Formula, Symmetry, Theory, ε2^inter(0.5 eV)
tetragonal CaScHfCu2, I-4m2, ML-r²SCAN, 55